Surrogate-model predictions

SiC (P63mc), Mn migration by the vacancy mechanism, 4H, on C's site, paired with a vacancy of C, charge +2 by ML-predicted r2SCAN -> diffusion barrier 5.28 eV